Estimated by a model fitted to DFT

| Crystal | Theory | Remark | Result |
|---|---|---|---|
| Im-3m Nb(100) on R-3m BaGeF6(10-10) | estimated r²SCAN+rVV10 | this method failed a lab check: work of separation | ideal work of separation (W_sep) 1.1 J/m2 |
| hexagonal Nb2AlC (0001)/zircon-type CaCrO4 (110) interface | estimated r²SCAN+rVV10 | this method failed a lab check: work of separation | ideal work of separation (W_sep) 3 J/m2 |
| tetragonal ZrH2 (101)/C15 YNi2 (110) interface | estimated r²SCAN+rVV10 | - | ideal work of separation (W_sep) 2.7 J/m2 |
| rhombohedral Ni3C (11-23)/hexagonal Pt2Ge (10-10) interface | estimated r²SCAN+rVV10 | - | ideal work of separation (W_sep) 3.6 J/m2 |
| Pm-3m BaSnO3(100) on F-43m InP(110) | estimated r²SCAN+rVV10 | - | ideal work of separation (W_sep) 1.1 J/m2 |
| tetragonal TiAl (110)/trigonal Co2AlSi2 (0001) interface | estimated r²SCAN+rVV10 | - | ideal work of separation (W_sep) 3.2 J/m2 |
| Pt (001) on top of SiO2 (100) (rutile type) | estimated r²SCAN+rVV10 | this method failed a lab check: a work of adhesion's change between two substrates | separation work 0.4 J/m2 |
| fcc Ac (111)/tetragonal MoO2 (001) interface | estimated r²SCAN+rVV10 | - | ideal work of separation (W_sep) 2.5 J/m2 |
| cubic CoSi (111)/hexagonal TaB2 (0001) interface | estimated r²SCAN+rVV10 | - | ideal work of separation (W_sep) 5.1 J/m2 |
| cubic RuAl (110)/trigonal CaCd2As2 (0001) interface | estimated r²SCAN+rVV10 | this method failed a lab check: work of separation | ideal work of separation (W_sep) 1.8 J/m2 |
| C15 LuIr2 (110)/orthorhombic Sc2S3 (001) interface | estimated r²SCAN+rVV10 | this method failed a lab check: work of separation | ideal work of separation (W_sep) 2 J/m2 |
| monoclinic CuAl (001)/cubic CdSe (100) interface | estimated r²SCAN+rVV10 | this method failed a lab check: work of separation | ideal work of separation (W_sep) 1.2 J/m2 |